formula  method  remark  energy of formation [eV per atom]
amorphous Si0.317C0.341N0.341:H (18 at.% H, 2.456 g/cm3)  ML-r²SCAN+rVV10  a learned potential made the glass  -0.36
Fe-Y-Si glass (17 at.% Y and 8 at.% Si, balance Fe)  ML-DFT-r2SCAN  a learned potential made the glass  0.03
amorphous Ta81Ge11Pb5Ti3 oxide  ML-r²SCAN+rVV10  a learned potential made the glass  -2.86
amorphous Sb39Ge34Se27  ML-r²SCAN+rVV10  a learned potential made the glass  0.02
amorphous Sn95Ge5 oxide  ML-r²SCAN+rVV10  a learned potential made the glass  -1.72
amorphous tantalum aluminum titanium silicon oxide (Ta0.45Al0.37Ti0.11Si0.07O2.04)  ML-r²SCAN+rVV10  a learned potential made the glass  -3.11
amorphous (Hf0.51Zr0.31Ti0.18)O2  ML-r²SCAN+rVV10  a learned potential made the glass  -3.64
amorphous Si87Al13 oxynitride with 62% N  ML-r²SCAN+rVV10  a learned potential made the glass  -1.73
amorphous Se-Sb-Sn (18 at.% Sb and 12 at.% Sn, balance Se)  ML-r²SCAN+rVV10  a learned potential made the glass  -0.16
amorphous Ag97Al3 oxynitride with 38% N  ML-r²SCAN+rVV10  a learned potential made the glass  -0.14
amorphous B-doped Ga2O3 (10 cation % B)  ML-r²SCAN+rVV10  a learned potential made the glass  -2.05
amorphous B61Si39 oxynitride with 34% N  ML-r²SCAN+rVV10  a learned potential made the glass  -2.04